Compound, Method, Remark, Effective work function [eV]
V3Be electrode on amorphous ZrO2, ML-r2SCAN, a learned potential made the glass; this method failed a lab check, 3.96
"Sc3Au electrode on amorphous HfO2, interfacial oxygen 7 nm⁻²", ML-r2SCAN, a learned potential made the glass; this method failed a lab check, 3.37
crystalline NbRe electrode on amorphous HfO2, ML-r2SCAN, a learned potential made the glass; this method failed a lab check, 3.98
Ni3Os on amorphous HfO2, ML-r2SCAN, a learned potential made the glass; this method failed a lab check, 4.30
Y3Sc on amorphous Al2O3, ML-r2SCAN, a learned potential made the glass; this method failed a lab check, 3.41
TcTi on amorphous Al2O3, ML-r2SCAN, a learned potential made the glass; this method failed a lab check, 3.95
LaRh electrode on amorphous HfO2, ML-r2SCAN, a learned potential made the glass; this method failed a lab check, 3.40
crystalline Pt3Nb electrode on amorphous Al2O3, ML-r2SCAN, a learned potential made the glass; this method failed a lab check, 4.97
Y3Ti electrode on amorphous Al2O3, ML-r2SCAN, a learned potential made the glass; this method failed a lab check, 3.40
Re3Au electrode on amorphous Al2O3, ML-r2SCAN, a learned potential made the glass; this method failed a lab check, 4.55
BeY electrode on amorphous ZrO2, ML-r2SCAN, a learned potential made the glass; this method failed a lab check, 3.58
La3Ag electrode on amorphous HfSiO4, ML-r2SCAN, a learned potential made the glass; this method failed a lab check, 3.69
Ta3Ag electrode on amorphous HfSiO4, ML-r2SCAN, a learned potential made the glass; this method failed a lab check, 4.06
Hf3Y electrode on amorphous Al2O3, ML-r2SCAN, a learned potential made the glass; this method failed a lab check, 3.48
crystalline Au3Ti electrode on amorphous HfSiO4, ML-r2SCAN, a learned potential made the glass; this method failed a lab check, 4.55
"Rh3Ta electrode on amorphous Al2O3, interfacial oxygen 7 nm⁻²", ML-r2SCAN, a learned potential made the glass; this method failed a lab check, 5.78
"Pt3Au electrode on amorphous HfO2, interfacial oxygen 7 nm⁻²", ML-r2SCAN, a learned potential made the glass; this method failed a lab check, 6.31
"InNi electrode on amorphous Al2O3, interfacial oxygen 2 nm⁻²", ML-r2SCAN, a learned potential made the glass; this method failed a lab check, 4.59
crystalline Nb3W electrode on amorphous HfO2, ML-r2SCAN, a learned potential made the glass; this method failed a lab check, 3.80
"MnSi electrode on amorphous ZrO2, interfacial oxygen 4.5 nm⁻²", ML-r2SCAN, a learned potential made the glass; this method failed a lab check, 4.33
Mo3Y electrode on amorphous HfO2, ML-r2SCAN, a learned potential made the glass; this method failed a lab check, 3.39
Al3Pb electrode on amorphous HfO2, ML-r2SCAN, a learned potential made the glass; this method failed a lab check, 3.50
crystalline IrW electrode on amorphous HfO2, ML-r2SCAN, a learned potential made the glass; this method failed a lab check, 4.45
ReTc on amorphous HfO2, ML-r2SCAN, a learned potential made the glass; this method failed a lab check, 4.08